Machine-learning estimates for materials that may not exist

ML-r2SCAN+U shifted to the HSE06 gap run on AlCaO12P4 (C2/c, no. 15) finished: direct optical absorption onset E_onset at 10 μm⁻¹ = 5.90 eV
ML-r2SCAN meta-GGA run on MoTi3 (P4/mmm, no. 123) finished: −ε′/ε″ (633 nm) = 0.10
ML-r2SCAN meta-GGA run on S4IrIn2 (R-3m) finished: transverse elastic wave velocity vt = 1.74 km s⁻¹
ML-r2SCAN+rVV10 run on Zn(0001) on a Si-terminated Mo5Si3(110) (W5Si3 structure) substrate (remark: this method failed a lab check) finished: equilibrium wetting angle θeq = 1 degrees
ML-r2SCAN meta-GGA run on Au2Cu9Rh (P4/mmm, no. 123) finished: largest intraband plasma frequency = 5.95 eV
ML-r2SCAN meta-GGA run on Mg2SnZn2 (P4/mbm, no. 127) finished: reflectance (λ = 550 nm) = 79.2 %
ML-r2SCAN meta-GGA run on O19P6Sr4 (P-1, no. 2) finished: cell volume per atom = 13.1 A^3/atom
ML-r2SCAN+rVV10 shifted to the HSE06 gap run on Br2Cl4Fr2Ru (I4/mmm, no. 139) finished: long-wavelength Δn = 0.100
ML-HSE06 hybrid DFT run on MnO6SiY2 (R3, no. 146) finished: largest local moment = 4.2 Bohr magnetons
ML-r2SCAN meta-GGA run on TiSnPd14Ru (P4/mmm) finished: cell volume per atom = 15.0 A^3/atom
ML-r2SCAN meta-GGA run on Ca3In9Ni2 (P3m1, no. 156) finished: width of the energy range where the principal components of Re ε differ in sign = 0.000 eV
ML-r2SCAN meta-GGA run on V7Si (R-3m) finished: reflectance (λ = 550 nm) = 53.4 %
ML-r2SCAN+U run on CuO6SnY2 (P-1, no. 2) finished: Curie–Weiss temperature = -1 K
ML-r2SCAN meta-GGA run on HfPtZn2 (Fm-3m) finished: volume-normalized absorption cross section of a small nanosphere in water (400–700 nm) = 14.3 μm²/μm³
ML-r2SCAN meta-GGA run on NO10Sb5 (P21/c, no. 14) finished: band gap pressure coefficient = -70 meV/GPa
ML-r2SCAN meta-GGA run on LaNb6O12Sc (P-31m, no. 162), at a temperature of 300 K finished: phonon frequency at which cumulative κ_lat reaches 50% of the total = 74.7 cm^-1
ML-r2SCAN meta-GGA run on Nb2Zn (P42/mnm) finished: real part of the dielectric constant at a wavelength of 633 nm = -5.7
ML-r2SCAN meta-GGA run on Gd3ONS2 (C2/m) finished: cell volume per atom = 20.1 A^3/atom
ML-r2SCAN+rVV10 shifted to the HSE06 gap run on C4H16As2N2O8 (P21/c) finished: linear absorption coefficient (direct transitions, 589 nm) = 0.0 per μm
ML-r2SCAN meta-GGA run on V2Zn11GaPdRh9 (Cmcm) finished: interband part of Im ε(ω) at a photon energy of 1.5 eV = 31.6
ML-r2SCAN meta-GGA run on Hf6Nb3GaFeNi6 (P2) finished: cell volume per atom = 15.9 A^3/atom
ML-r2SCAN+U run on O14S3V2 (P2/c, no. 13) finished: Young's modulus = 49.5 GPa
ML-r2SCAN+rVV10 shifted to the HSE06 gap run on Zn2HfBr6 (P-31m) finished: estimated offset of the absorption onset above the band gap = 0.189 eV
ML-r2SCAN+SOC run on ClOSc (P4mm, no. 99) finished: r²SCAN bandgap including SOC = 4.85 eV
ML-r2SCAN+U run on Fe11O32P8Ti (P-1, no. 2), at a temperature of 300 K finished: lattice thermal conductivity along the c axis = 3.12 W/(m·K)
ML-r2SCAN+rVV10 run on Fm-3m LiBr(100) on F-43m BP(100) finished: shortest interatomic distance across the interface = 2.75 angstrom
ML-r2SCAN+U shifted to the HSE06 gap run on BaCuIrO5 (C2/c, no. 15) finished: ideal PCE at 0.5 μm absorber thickness (direct transitions only) = 28.4 %
ML-r2SCAN meta-GGA run on Cr2Li3S6U (C2/m, no. 12) finished: ρλ along the most favorable axis = 185 ×10⁻¹⁶ Ω m²
ML-r2SCAN meta-GGA run on Zr2Rh3HSi4 (P-4m2) finished: C33 = 276 GPa
ML-r2SCAN+rVV10 run on Ba6Sb3Si3Sn4 (R3m, no. 160) finished: free-carrier plasma energy without interband screening = 1.83 eV
ML-r2SCAN+SOC run on Eu2O6ScY (P63/mmc, no. 194) finished: conduction-band spin splitting = 0.0 meV
ML-r2SCAN meta-GGA run on a-Co0.54Ni0.33Hf0.13 (remark: a learned potential made the glass) finished: average coordination number Z = 12.4